Estimates for ideal, clean interfaces

## Hf5Ge3 (0001) on a MnPd (110) substrate
ML-predicted r²SCAN+rVV10 results
ideal work of separation (W_sep): 3.36 J m⁻²

## Ccce AuSn4(010) on I41/amd TbAsO4(110)
ML-predicted r²SCAN+rVV10 results
remark: this method failed a lab check: work of separation
ideal work of separation (W_sep): 0.44 J m⁻²